Machine-learning estimates for possibly hypothetical materials

Np(P$_2$S$_6$)$_2$ (I4$_1$/a, #88), (101) surface; ML-r2SCAN; mean tensile surface stress (τ$_{11}$ + τ$_{22}$)/2: 0.13 N/m
BaV$_{13}$O$_{18}$ (P$\bar{1}$, #2), (1$\bar{2}$0) surface; ML-r2SCAN+U; mean tensile surface stress (τ$_{11}$ + τ$_{22}$)/2: 0.89 N/m
Cu$_8$RhPt$_2$ (C2/m, #12), (001) surface; ML-r2SCAN; mean tensile surface stress (τ$_{11}$ + τ$_{22}$)/2: 1.86 N/m
V$_2$PdCu$_3$ (Pmm2, #25), (001) surface; ML-r2SCAN; mean tensile surface stress (τ$_{11}$ + τ$_{22}$)/2: 1.71 N/m
LaAgGa2 (Cmcm), (110) surface; ML-r2SCAN; mean tensile surface stress (τ$_{11}$ + τ$_{22}$)/2: 0.83 N/m
FeIr$_4$ (I4/m, #87), (101) surface; ML-r2SCAN; mean tensile surface stress (τ$_{11}$ + τ$_{22}$)/2: 1.68 N/m
GdMg (Fm$\bar{3}$m, #225), (100) surface; ML-r2SCAN+rVV10; mean tensile surface stress (τ$_{11}$ + τ$_{22}$)/2: 0.72 N/m
Sr$_4$BeS$_5$ (I4/mmm, #139), (001) surface; ML-r2SCAN+rVV10; mean tensile surface stress (τ$_{11}$ + τ$_{22}$)/2: 0.64 N/m
Ge$_3$O$_2$ (R$\bar{3}$c, #167), (10$\bar{1}$1) surface; ML-r2SCAN; mean tensile surface stress (τ$_{11}$ + τ$_{22}$)/2: 0.10 N/m
YTaO$_4$ (P2/c, #13), (11$\bar{1}$) surface; ML-r2SCAN+U; mean tensile surface stress (τ$_{11}$ + τ$_{22}$)/2: 2.65 N/m
BaZn$_2$N$_2$ (P$\bar{3}$m1, #164), (0001) surface; ML-r2SCAN; mean tensile surface stress (τ$_{11}$ + τ$_{22}$)/2: 2.88 N/m
Zr$_2$Hf$_2$N$_3$ (C2/m, #12), (31$\bar{1}$) surface; ML-r2SCAN; mean tensile surface stress (τ$_{11}$ + τ$_{22}$)/2: 3.52 N/m
Sr$_3$ZnNb$_2$O$_9$ (P$\bar{3}$m1, #164), (01$\bar{1}$2) surface; ML-r2SCAN; mean tensile surface stress (τ$_{11}$ + τ$_{22}$)/2: 0.93 N/m
Ti5Si (R32), (10-14) surface; ML-r2SCAN; mean tensile surface stress (τ$_{11}$ + τ$_{22}$)/2: 1.72 N/m
La$_2$Al$_{19}$NiRh (Im$\bar{3}$, #204), (100) surface; ML-r2SCAN; mean tensile surface stress (τ$_{11}$ + τ$_{22}$)/2: 1.59 N/m
Pd$_4$BiSe (Imma, #74), (101) surface; ML-r2SCAN; mean tensile surface stress (τ$_{11}$ + τ$_{22}$)/2: 0.91 N/m
Sr$_2$FeNbO$_6$ (Fm$\bar{3}$m, #225), (211) surface; ML-r2SCAN; mean tensile surface stress (τ$_{11}$ + τ$_{22}$)/2: 0.38 N/m
RbAuPaSe$_3$ (Cmcm, #63), (010) surface; ML-r2SCAN+rVV10; mean tensile surface stress (τ$_{11}$ + τ$_{22}$)/2: 0.00 N/m
Mo3S3Br (R-3), (11-20) surface; ML-r2SCAN; mean tensile surface stress (τ$_{11}$ + τ$_{22}$)/2: 0.08 N/m
ScIr$_3$Se$_7$ (R$\bar{3}$c, #167), (10$\bar{1}$1) surface; ML-r2SCAN; mean tensile surface stress (τ$_{11}$ + τ$_{22}$)/2: 0.38 N/m
BiS$_2$ (Pc, #7), (010) surface; ML-r2SCAN+rVV10; mean tensile surface stress (τ$_{11}$ + τ$_{22}$)/2: 0.04 N/m
Ba$_9$Sr$_5$Si$_4$C$_9$ (P$\bar{1}$, #2), (010) surface; ML-r2SCAN; mean tensile surface stress (τ$_{11}$ + τ$_{22}$)/2: 0.30 N/m
ZnGe6 (R-3m), (10-11) surface; ML-r2SCAN; mean tensile surface stress (τ$_{11}$ + τ$_{22}$)/2: 0.31 N/m
CaSn$_3$O$_8$ (C2/m, #12), (100) surface; ML-r2SCAN+U; mean tensile surface stress (τ$_{11}$ + τ$_{22}$)/2: 0.49 N/m
Rb$_3$La(AsO$_4$)$_2$ (P2$_1$, #4), (011) surface; ML-r2SCAN; mean tensile surface stress (τ$_{11}$ + τ$_{22}$)/2: 0.35 N/m
BaCa$_2$ZnO$_4$ (Cmcm, #63), (001) surface; ML-r2SCAN; mean tensile surface stress (τ$_{11}$ + τ$_{22}$)/2: 0.15 N/m
Sc$_2$Ni$_2$Ga (Immm, #71), (001) surface; ML-r2SCAN; mean tensile surface stress (τ$_{11}$ + τ$_{22}$)/2: 1.55 N/m
Ca$_2$ZnBiN (P2$_1$/m, #11), (10$\bar{1}$) surface; ML-r2SCAN+rVV10; mean tensile surface stress (τ$_{11}$ + τ$_{22}$)/2: 0.41 N/m
BaTeO$_4$ (Pbcm, #57), (001) surface; ML-r2SCAN; mean tensile surface stress (τ$_{11}$ + τ$_{22}$)/2: 0.22 N/m
CuC$_5$ (Cmcm, #63), (001) surface; ML-r2SCAN; mean tensile surface stress (τ$_{11}$ + τ$_{22}$)/2: 0.55 N/m
YP (Fm$\bar{3}$m, #225), (111) surface; ML-r2SCAN+rVV10; mean tensile surface stress (τ$_{11}$ + τ$_{22}$)/2: -1.01 N/m
K$_3$TlTiO$_2$F$_4$ (I4mm, #107), (110) surface; ML-r2SCAN+rVV10; mean tensile surface stress (τ$_{11}$ + τ$_{22}$)/2: 0.29 N/m